{"compound": "VSb on amorphous Al2O3", "method": "ML-r2SCAN", "remark": "a learned potential made the glass", "unrelaxed Wad [J/m^2]": 0.33}
{"compound": "Y3La on amorphous HfO2", "method": "ML-r2SCAN", "remark": "a learned potential made the glass", "unrelaxed Wad [J/m^2]": 3.70}
{"compound": "Al₃Ti/amorphous HfSiO₄, with 2 O/nm² at the interface", "method": "ML-r2SCAN", "remark": "a learned potential made the glass", "unrelaxed Wad [J/m^2]": 1.43}
{"compound": "In₃Ru/amorphous HfO₂, with 4.5 O/nm² at the interface", "method": "ML-r2SCAN", "remark": "a learned potential made the glass", "unrelaxed Wad [J/m^2]": 2.16}
{"compound": "RhZn on amorphous HfO2", "method": "ML-r2SCAN", "remark": "a learned potential made the glass", "unrelaxed Wad [J/m^2]": 1.31}
{"compound": "Ru₃Sr/amorphous HfO₂", "method": "ML-r2SCAN", "remark": "a learned potential made the glass", "unrelaxed Wad [J/m^2]": 2.32}
{"compound": "crystalline Mo₃YN₄/amorphous Al₂O₃", "method": "ML-r2SCAN", "remark": "a learned potential made the glass", "unrelaxed Wad [J/m^2]": 1.76}
{"compound": "largely disordered LaPt/amorphous HfO₂, with 4.5 O/nm² at the interface", "method": "ML-r2SCAN", "remark": "a learned potential made the glass", "unrelaxed Wad [J/m^2]": 3.45}
{"compound": "crystalline LuZr/amorphous HfO₂, with 4.5 O/nm² at the interface", "method": "ML-r2SCAN", "remark": "a learned potential made the glass", "unrelaxed Wad [J/m^2]": 4.07}
{"compound": "Sc₃Ru/amorphous HfO₂", "method": "ML-r2SCAN", "remark": "a learned potential made the glass", "unrelaxed Wad [J/m^2]": 3.73}
{"compound": "Hf3Cu on amorphous SiO2", "method": "ML-r2SCAN", "remark": "a learned potential made the glass", "unrelaxed Wad [J/m^2]": 2.85}
{"compound": "Al3Ti on amorphous Al2O3", "method": "ML-r2SCAN", "remark": "a learned potential made the glass", "unrelaxed Wad [J/m^2]": 1.53}
{"compound": "Cr₃Ir/amorphous Al₂O₃, with 4.5 O/nm² at the interface", "method": "ML-r2SCAN", "remark": "a learned potential made the glass", "unrelaxed Wad [J/m^2]": 2.09}
{"compound": "Zn3Ba on amorphous HfSiO4", "method": "ML-r2SCAN", "remark": "a learned potential made the glass", "unrelaxed Wad [J/m^2]": 1.60}
{"compound": "crystalline OsRu on amorphous Al2O3 with 2 O/nm² between them", "method": "ML-r2SCAN", "remark": "a learned potential made the glass", "unrelaxed Wad [J/m^2]": 1.40}
{"compound": "Ta3Cr on amorphous Al2O3 with 2 O/nm² between them", "method": "ML-r2SCAN", "remark": "a learned potential made the glass", "unrelaxed Wad [J/m^2]": 2.61}
{"compound": "crystalline AgTi/amorphous HfSiO₄", "method": "ML-r2SCAN", "remark": "a learned potential made the glass", "unrelaxed Wad [J/m^2]": 1.89}
{"compound": "crystalline NiRh/amorphous HfO₂", "method": "ML-r2SCAN", "remark": "a learned potential made the glass", "unrelaxed Wad [J/m^2]": 1.48}
{"compound": "largely disordered IrLu/amorphous ZrO₂, with 4.5 O/nm² at the interface", "method": "ML-r2SCAN", "remark": "a learned potential made the glass", "unrelaxed Wad [J/m^2]": 4.69}
{"compound": "Rh₃Ru/amorphous Al₂O₃", "method": "ML-r2SCAN", "remark": "a learned potential made the glass", "unrelaxed Wad [J/m^2]": 1.41}
{"compound": "W₃Rh/amorphous HfO₂", "method": "ML-r2SCAN", "remark": "a learned potential made the glass", "unrelaxed Wad [J/m^2]": 2.73}
{"compound": "crystalline Ti₃ZrN₄/amorphous HfO₂, with 7 O/nm² at the interface", "method": "ML-r2SCAN", "remark": "a learned potential made the glass", "unrelaxed Wad [J/m^2]": 4.63}
{"compound": "crystalline Tl/amorphous HfO₂", "method": "ML-r2SCAN", "remark": "a learned potential made the glass", "unrelaxed Wad [J/m^2]": 0.26}
{"compound": "Ir₃Ru/amorphous SiO₂", "method": "ML-r2SCAN", "remark": "a learned potential made the glass", "unrelaxed Wad [J/m^2]": 0.66}